Calculated results with some random noise added

baddeleyite-type HfO2, substitutional Nb on the Hf sublattice beside Ba at a Hf site / approximate HSE06 / binding energy (positive if they attract) (Ba_Hf(-2) + Nb_Hf(0) → Ba_Hf–Nb_Hf(-2)) 0.43 eV